A fitted model's guesses

We ran ML-r²SCAN on TiSbSe (space group P213) (remark: probably metallic, and in good metals electrons carry most of the heat) and found that its κ_min is 0.754 W/mK.
We ran ML-r²SCAN on Li3VGe3Ru5 (space group P4/mbm) (remark: probably metallic, and in good metals electrons carry most of the heat) and found that its κ_min is 1.20 W/mK.
When TiPdAuZn (space group F-43m) is calculated with ML-r²SCAN (remark: probably metallic, and in good metals electrons carry most of the heat), the κ_min is 0.638 W/mK.
When SrGa2Al3 (space group P6/mmm) is calculated with ML-r²SCAN (remark: probably metallic, and in good metals electrons carry most of the heat), the κ_min is 0.795 W/mK.
We ran ML-r²SCAN on Ba4ScIn4Ga6Ni (space group Amm2) (remark: probably metallic, and in good metals electrons carry most of the heat) and found that its κ_min is 0.472 W/mK.
When NaCo3Se3 (space group P6_3/m) is calculated with ML-r²SCAN, the κ_min is 0.544 W/mK.
When HfCu2Si2 (space group I4/mmm) is calculated with ML-r²SCAN (remark: probably metallic, and in good metals electrons carry most of the heat), the κ_min is 1.07 W/mK.
When K2Sr5Fe2C12N14 (space group P-31c) is calculated with ML-r²SCAN, the κ_min is 0.778 W/mK.
We ran ML-r²SCAN on CuGaSn (space group F-43m) (remark: probably metallic, and in good metals electrons carry most of the heat) and found that its κ_min is 0.613 W/mK.
When YGeTe (space group P4/nmm) is calculated with ML-r²SCAN (remark: probably metallic, and in good metals electrons carry most of the heat), the κ_min is 0.596 W/mK.
When BeZnO2 (space group Pna2_1) is calculated with ML-r²SCAN, the κ_min is 2.07 W/mK.
When BaY2Mn2Cu2 (space group R-3m) is calculated with ML-r²SCAN (remark: probably metallic, and in good metals electrons carry most of the heat), the κ_min is 0.470 W/mK.
When MnTiSe4 (space group C2/m) is calculated with ML-r2SCAN+rVV10 (remark: probably metallic, and in good metals electrons carry most of the heat), the κ_min is 0.515 W/mK.
We ran ML-r²SCAN on Zn2InPTe2 (space group Imm2) and found that its κ_min is 0.533 W/mK.
When Y12Ni6In (space group Im-3) is calculated with ML-r²SCAN (remark: probably metallic, and in good metals electrons carry most of the heat), the κ_min is 0.580 W/mK.
We ran ML-r²SCAN on YRh4S8 (space group F-43m) (remark: probably metallic, and in good metals electrons carry most of the heat) and found that its κ_min is 0.620 W/mK.